Values estimated by a neural network for possibly hypothetical materials.

crystal & symmetry & case & theory & remark & result \\
\hline
Y$_2$MgTiN & P4/mmm & - & ML-r2SCAN meta-GGA & - & intraband plasma frequency 2.35 eV \\
CuP$_2$Se & Pbca & fluorine incorporated on the selenium sublattice (F$_{\mathrm{Se}}$) & ML-r²SCAN+rVV10 with HSE06 band edges & further charges may be stable & (+1/0) defect level above the top of the valence band 0.38 eV \\
amorphous Sb34Ti25As15Te26 & - & - & an ML model of a learned potential & - & mass density (ρ) 5.29 g/cc \\
WO$_3$ & P2$_1$/c & interstitial hydrogen atom (H$_{\mathrm{i}}$) & an ML model of the study of a defect (r²SCAN, against HSE06's band edges) & further charges may be stable & formation energy of the defect with the Fermi level at mid-gap, under growth conditions that favour it -1.03 eV \\
amorphous Co–Si–B (79 at.% Co, 7 at.% Si and 14 at.% B) & - & - & ML-r2SCAN meta-GGA & a learned potential made the glass & formation energy per atom (E$_{form}$) 0.01 eV atom⁻¹ \\
Al$_x$Ga$_{1-x}$Sb (x = 0.0625)–In$_x$Al$_{1-x}$P (x = 0.875) heterointerface (substrate: In$_{0.8125}$Ga$_{0.1875}$As(110)) & - & - & ML-HSE06 with spin–orbit coupling & this method failed a lab check & band offset CBM(In$_{0.875}$Al$_{0.125}$P) − CBM(Al$_{0.0625}$Ga$_{0.9375}$Sb) -0.50 eV \\
amorphous SiO2/HfO2 with an oxide layer of 75% Li and 25% B & - & - & ML-r2SCAN meta-GGA & a learned potential made the glass; this method failed a lab check; the HfO2 is largely crystalline & threshold voltage shift ΔV$_{th}$ -0.806 V \\
NaV(TeO4)2 & P212121 & (100) surface, from the bulk band edges & ML-r²SCAN+U & - & ionisation energy 7.43 eV \\
MnHf3S8 & R-3m & - & ML-r²SCAN+rVV10 & - & K$_0$ 35.9 GPa \\
Nb3Ni4Ge4 & Immm & (100) surface & ML-r2SCAN meta-GGA & - & γ$_{surf}$ 1.92 J m-2 \\
ZnGeO$_3$(0001) (R$\bar{3}$) with a KI(110) (Fm$\bar{3}$m) overlayer & - & - & ML-r²SCAN+rVV10 with HSE06 band edges & - & band offset VBM(KI) − VBM(ZnGeO$_3$) 1.22 eV \\
amorphous Hf62Te32Zr6 oxide & - & - & ML-r²SCAN with HSE06's shift & a learned potential made the glass; this method failed a lab check & estimated optical band gap (Tauc) 4.08 eV \\
Ba$_2$Mn$_2$Sb$_2$O & P6$_3$/mmc & - & ML-r²SCAN+rVV10 & without LO-TO splitting & maximum zone-center phonon frequency (no LO-TO splitting) 627 cm-1 \\
Pt2Bi2Au5 & P-1 & - & ML-r2SCAN meta-GGA & - & estimated energy band gap 0.00 eV \\
amorphous Si–As–Te–Se (12 at.% Si, 8 at.% As, 52 at.% Te and 28 at.% Se) & - & - & ML-r²SCAN+D3 & a learned potential made the glass & formation energy per atom (ΔE$_f$) -0.03 eV atom⁻¹ \\
CuZn(110)/monolayer Sb$_2$Te$_3$ contact & - & - & ML-r²SCAN+rVV10 with HSE06 band edges & this method failed a lab check & Schottky barrier Φ$_n$ -0.29 eV \\
BaGa$_2$TiO$_6$ (1 1 4) surface & I4/mmm & - & ML-r²SCAN+rVV10 & - & ionisation energy 6.21 eV \\
ZnCdPbSe$_2$O$_5$ & P3m1 & - & ML-HSE06 hybrid DFT & - & estimated energy band gap 3.60 eV \\
Ba4Ca13Cd4Mo6O36 & P-1 & - & ML-r2SCAN meta-GGA & - & shear modulus G 57 GPa \\
α-FeSi$_2$ contact to ZnO(0001) & - & - & ML-r2SCAN meta-GGA & - & interfacial energy -2.08 J m-2 \\
Co(0001) (P6$_3$/mmc)/CsS(010) (Immm) & - & - & ML-r²SCAN+rVV10 with HSE06 band edges & this method failed a lab check & Schottky barrier Φ$_n$ 1.75 eV \\
ZrGe$_2$ contact to AlAs(001) & - & - & ML-r2SCAN meta-GGA & - & interfacial energy 0.34 J m-2 \\
amorphous Si-Mg-O-N (cation ratio Si:Mg = 74:26, N/(N+O) = 0.7) & - & - & ML-r²SCAN+rVV10 & a learned potential made the glass & formation energy per atom (E$_{form}$) -1.64 eV atom⁻¹ \\
BaCa$_2$GeO$_5$ & I4/mcm & - & ML-r²SCAN0 & - & static dielectric constant κ 15.2 \\
Te9Pt2C8 & R-3m & - & ML-r2SCAN meta-GGA & - & E$_{form}$ 0.18 eV atom⁻¹ \\
(NH$_4$)$_8$Hf(SBr$_6$)$_3$Br$_6$ & Pm$\bar{3}$m & - & ML-HSE06+D3 & - & estimated energy band gap 2.95 eV \\
Ba2SrCa2Ge2As6 & C2/c & - & ML-r2SCAN meta-GGA & - & shear modulus G 23.7 GPa \\
GeSb$_2$S$_4$ & R$\bar{3}$m & sulfur vacancy (V$_{\mathrm{S}}$) & ML-HSE06 hybrid DFT & further charges may be stable & (+1/0) defect level above the top of the valence band 0.74 eV \\
two-layer NiTeS$_4$ & - & - & ML-r²SCAN+rVV10 & this method failed a lab check & separation energy per unit area 0.322 J m-2 \\
SrAuY$_4$ (0 2 1) surface & Pbcm & - & ML-r2SCAN meta-GGA & - & electron work function 2.93 eV \\
amorphous Ca–Ti–La (56 at.% Ca, 41 at.% Ti and 3 at.% La) & - & - & ML-r2SCAN meta-GGA & a learned potential made the glass & formation energy per atom (E$_{form}$) 0.25 eV atom⁻¹ \\
Cu$_2$ZnTiSe$_4$ & P$\bar{4}$2m & - & ML-r2SCAN meta-GGA & - & K$_0$ 50.2 GPa \\